Estimated by a model fitted to DFT

Formula  System  Method  Result
AlAs  interstitial P atoms in the 0 charge state, zinc-blende  estimated HSE06  energy barrier for diffusion (excluding formation) 1.07 eV
La2O3  Mg interstitial, q = 0, hexagonal  ML-predicted r2SCAN  rate-limiting migration barrier 1.01 eV